trigonal TbErZn$_4$In$_4$Ga$_4$ (space group P3) by ML-r2SCAN -> Drude plasma energy ħΩ_p 4.49 eV
cubic Ni (space group Fm-3m), S as a dilute alloying solute by ML-r2SCAN -> solution energy E$_{sol}$ (elemental solute reference) 0.42 eV